Surrogate-model predictions

surrogate r²SCAN+rVV10 run on film of tetragonal CuMnAs(100) on hexagonal Zr5Si3(10-11) finished: work of separation = 2.7 J/m²
surrogate r²SCAN+rVV10 run on film of cubic ZrRu(111) on orthorhombic Sb2Se3(100) (remark: this method failed a lab check: work of separation) finished: work of separation = 2.82 J/m²
surrogate r²SCAN+rVV10 run on film of cubic Co(100) on orthorhombic BaCO3(101) (remark: this method failed a lab check: work of separation) finished: work of separation = 0.46 J/m²
surrogate r²SCAN+rVV10 run on film of hexagonal YB2(10-11) on hexagonal Ho(0001) finished: work of separation = 2.67 J/m²
surrogate r²SCAN+rVV10 run on film of hexagonal MoC(11-20) on tetragonal TaO2(101) finished: work of separation = 4.07 J/m²
surrogate r²SCAN+rVV10 run on film of hexagonal SrAg5(0001) on cubic TmAu(111) finished: work of separation = 2.12 J/m²
surrogate r²SCAN+rVV10 run on film of cubic Nb(110) on rhombohedral Ba3As2O8(01-12) (remark: this method failed a lab check: work of separation) finished: work of separation = 1.09 J/m²
surrogate r²SCAN+rVV10 run on film of cubic Rh(111) on orthorhombic Mo2C(101) finished: work of separation = 4.62 J/m²
surrogate r²SCAN+rVV10 run on film of cubic ZrW2(111) on cubic Cu(111) finished: work of separation = 4.17 J/m²
surrogate r²SCAN+rVV10 run on film of tetragonal Nb4N5(100) on tetragonal In(110) finished: work of separation = 1.3 J/m²
surrogate r²SCAN+rVV10 run on film of cubic Ta(100) on cubic TiRe(100) finished: work of separation = 5.73 J/m²
surrogate r²SCAN+rVV10 run on film of cubic VIr3(111) on cubic RuAl(111) finished: work of separation = 4.74 J/m²
surrogate r²SCAN+rVV10 run on film of tetragonal BaS3(100) on cubic Na2S(111) finished: work of separation = 0.33 J/m²
surrogate r²SCAN+rVV10 run on K(110) bonded to Nb-ended NbB2(0001) (remark: this method has passed no lab check, and failed one on pairs that react) finished: work of separation = 0.77 J/m²
surrogate r²SCAN+rVV10 run on Al(111) bonded to ZrSiO4(100) (remark: this method failed a lab check: a work of adhesion's change between two substrates) finished: work of separation = 0.88 J/m²
surrogate r²SCAN+rVV10 run on film of orthorhombic In4Te3(010) on orthorhombic CaCl2(110) finished: work of separation = 0.2 J/m²